# Values estimated by a neural network for materials that may not exist (not first-principles results)

With ML-r2SCAN with HSE06 band edges, we obtain for a cadmium vacancy in BaMg6Zn4CdO12 (P-1) (under the most favorable growth conditions for the defect) (remark: further charges may be stable) a defect formation energy at mid-gap of 1.2 eV.
Calculations on the junction between Al0.875Ga0.125As0.5625P0.4375 and AlAs, (001) orientation, at the in-plane lattice constant of InP with ML-HSE06 + SOC (remark: this method failed a lab check) yield an electron barrier from Al0.875Ga0.125As0.5625P0.4375 into AlAs of 0.2 eV.
With ML-DFT (r2SCAN), we obtain for Sc7In9Ga6Fe2Rh12 (I-4) an elastic shear modulus of 50 GPa.
With ML-r2SCAN+rVV10 with HSE06 band edges, we obtain for Fe (110) on In2O3 (110) (bixbyite type) a Schottky barrier height for electrons of -0.5 eV.
With ML-DFT (r2SCAN), we obtain for Y2Ir5B4 (Fmmm) an elastic shear modulus of 121 GPa.
Calculations on K4ZnAs2 (R-3m) with ML-LAK yield a predicted bandgap of 1.5 eV.
With ML-r2SCAN+rVV10, we obtain for a-(SiO2)0.843(Al2O3)0.081(SrO)0.076 (remark: a learned potential made the glass) a Young's modulus E of 69 GPa.
With ML-DFT (r2SCAN), we obtain for Y2B2Ir3Rh3N2 (P4mm) an incompressibility of 242 GPa.
With an ML model of the study of a defect (r2SCAN, against HSE06's band edges), we obtain for Fe on Mn's site in MnGa2O4 (R-3) (remark: further charges may be stable) an energy of formation of the defect with the Fermi energy at the gap centre, in the growth limit that favours it of 0.1 eV.
With ML-HSE06 + SOC, we obtain for In0.5Ga0.5P/AlAs on In0.49Ga0.51As(110) (remark: this method failed a lab check) an electron barrier from In0.5Ga0.5P into AlAs of 0.4 eV.
Calculations on AlAs0.6875Sb0.3125/In0.375Ga0.625As0.5625P0.4375 on GaAs(001) with ML-HSE06 + SOC (remark: this method failed a lab check) yield a hole barrier from AlAs0.6875Sb0.3125 into In0.375Ga0.625As0.5625P0.4375 of 0.2 eV.
With ML-HSE06 + SOC, we obtain for GaAs0.9375Sb0.0625/In0.5625Al0.4375P0.625Sb0.375 on GaAs(110) (remark: this method failed a lab check) an electron barrier from GaAs0.9375Sb0.0625 into In0.5625Al0.4375P0.625Sb0.375 of 0.0 eV.
Calculations on the (010) surface of Si2F5AgTe2O5 (P21/c) (from the bulk band edges) with ML-r2SCAN+rVV10 yield an ionization energy of 6.8 eV.
Calculations on W76Al21P3 metallic glass (at.%) with ML-DFT (r2SCAN) (remark: a learned potential made the glass) yield a ΔE_form of 0.3 eV per atom.
With ML-hybrid DFT (HSE06), we obtain for Ca11ZnC24 (Pm) a predicted bandgap of 1.6 eV.
With ML-r2SCAN+rVV10 with HSE06 band edges, we obtain for I4/m Nb4N5(100) on P63/mmc InSe(0001) (remark: this method failed a lab check) a Schottky barrier height for electrons of -0.2 eV.
Calculations on YSc0.75In0.25O3/SrZrO3 on Sr0.5Ca0.5SnO3(001) with an ML model of a dielectric-dependent hybrid + SOC (remark: this method failed a lab check) yield an electron barrier from YSc0.75In0.25O3 into SrZrO3 of -1.2 eV.
With ML-DFT (r2SCAN), we obtain for a crystalline IrNb gate electrode on amorphous ZrO2 (remark: a learned potential made the glass; this method failed a lab check) an EWF of 4.1 eV.
With ML-hybrid DFT (HSE06), we obtain for ZrMo2N (P4/nmm) a predicted bandgap of 0.0 eV.
Calculations on the (201) surface of ZnPdBi (Pnma) with ML-r2SCAN+rVV10 yield a vacuum work function of 4.3 eV.
With ML-r2SCAN+rVV10, we obtain for amorphous Mo59Ti22Nb19 oxide (remark: a learned potential made the glass) a density ρ of 4.4 g/cm³.
With ML-r2SCAN+rVV10, we obtain for a-Ge13Se45S42 (at.%) (remark: a learned potential made the glass) a ΔE_form of 0.0 eV per atom.
Calculations on amorphous Al0.8Ca0.2O1.4 on InAs with ML-r2SCAN with hybrid band edges (remark: a learned potential made the glass; this method failed a lab check) yield an electron tunneling barrier of 3.6 eV.
With ML-GW (G0W0@r2SCAN), we obtain for TlGa3O6 (P-1) a predicted bandgap of 3.2 eV.